formula & symmetry & case & method & VBM depth below vacuum [eV] \\
\hline
NiNb$_{2}$O$_{6}$ & P2$_{1}$/c, no. 14 & (1 0 0) facet & ML-r²SCAN+U & 7.72 \\